Estimates, from a fitted model

Each compound, then its ML-estimated highest optical phonon frequency [cm⁻¹]
NiBiClO2 is 617
TaZn2BN4 is 1140
Dy0.13TiFeAs0.87PbO6 is 856
RbPdIr2 is 258
Li3P4Sn3Y is 382
KAlSe2 (I-42d) is 395
CS (P63/mmc) is 1464
Sm0.26TiFeBi0.74PbO6 is 717